# Properties predicted by machine learning for real and hypothetical materials

Calculations on MnAu4Zn3 (I4/mmm) with ML-r²SCAN yield an unscreened plasma energy (minimum over polarisation directions) of 7.0 eV.